Task: estimate the ML-HSE06 result for LiZrMnVO₄ (Cm).
Answer: predicted E_gap 2.47 eV

Q: What does ML-r2SCAN+rVV10 with HSE06 band edges give for a Pt₃Sn(111)/B-type pentoxide-structured Ta₂O₅(110) stack?
A: The Schottky barrier height for electrons is 2.31 eV.

Q: What does an ML model of a dielectric-dependent hybrid with spin–orbit coupling give for the PbZrO₃/LaScO₃ interface on a (001) PbSn₀.₅Ti₀.₅O₃ substrate (remark: this method failed a lab check)?
A: The valence band offset Ev(first layer) − Ev(second layer) is 0.83 eV.

Q: What does ML-r2SCAN give for SrRuN₃ (001) (P2/m)?
A: The surface formation energy is 0.64 J m-2.